Estimates for ideal, clean interfaces

| crystal | theory | remark | W_sep [J m-2] |
|---|---|---|---|
| Cu(001)/TaSi2(11−21) | ML-r²SCAN+rVV10 | this method has passed no lab check, and failed one on pairs that react | 3.2 |